A fitted model's guesses.

Task: estimate the ML-r²SCAN result for largely disordered W3La on a HfO2 substrate, with 4.5 interfacial O atoms per nm² (remark: a learned potential made the glass; this method failed a lab check).
Answer: effective work function 3.5 eV

Q: What does ML-r2SCAN+rVV10 with HSE06 band edges give for the hexagonal LaGa2 (10-11)/orthorhombic TlI (001) interface (remark: this method failed a lab check)?
A: The electron barrier is 0.4 eV.

Task: estimate the ML-r²SCAN result for the c-BN (110)/ScGa3 interface.
Answer: interface energy 2.9 J/m²

Q: What does ML-r²SCAN give for the (20-21) surface of TaWN2 (P63/mmc)?
A: The adsorption energy of H by r2SCAN is -1.1 eV.

Q: What does ML-HSE06 with spin-orbit coupling where it matters, over all directions give for monoclinic Ba6Ca4Ti3Sn2S18 (#12)?
A: The electron effective mass is 1.6 electron masses.

Task: estimate the ML-HSE06 result for triclinic Ga8Ge6S4Cl2O39 (#1).
Answer: predicted band gap 4.5 eV

Task: estimate the ML-r²SCAN result for the Cd impurity in Ta at T = 700 K.
Answer: free energy of segregation to grain boundaries -0.4 eV

Task: estimate the ML-r²SCAN result for SrCo (Cmcm).
Answer: phonon-limited resistivity at 300 K 39 μΩ cm

Task: estimate the ML-PBEsol result for YAuSi3 (P2/m).
Answer: bulk modulus 106 GPa

Q: What does ML-r2SCAN with HSE06 band edges give for Gd on diamond(110) (remark: this method failed a lab check; 4f levels left out)?
A: The electron barrier is 4.2 eV.

Q: What does ML-r2SCAN+rVV10 with HSE06 band edges give for monolayer ZrS3 on WSi2(110) (remark: this method failed a lab check)?
A: The electron barrier is 0.1 eV.

Task: estimate the ML-r2SCAN+rVV10 result for ZrSi2-type HfGe2 (021) deposited on tetragonal CsN3 (110) (remark: this method failed a lab check).
Answer: work of separation 0.2 J/m²